Surrogate-model predictions

## Ce(001)/NbB(010) interface
surrogate r2SCAN+rVV10 results
remark: this method has passed no lab check, and failed one on pairs that react
work of separation: 3.52 J/m²